Surrogate-model predictions

{"compound": "Lu(10-10)/MgAl2C2(0001) interface", "method": "estimated r²SCAN+rVV10", "remark": "this method failed a lab check: work of separation", "work of separation (WoS) [J m-2]": 2.2}
{"compound": "Ti(0001)/B-ended ScB2(0001) interface", "method": "estimated r²SCAN+rVV10", "remark": "this method has passed no lab check, and failed one on pairs that react", "interfacial cleavage energy [J m-2]": 7.1}
{"compound": "Sr(0001)/V2AlC(0001) interface", "method": "estimated r²SCAN+rVV10", "work of separation (WoS) [J m-2]": 2}
{"compound": "ScAl3(100)/LaLuO3(001) interface", "method": "estimated r²SCAN+rVV10", "remark": "this method failed a lab check: work of separation", "work of separation (WoS) [J m-2]": 1.7}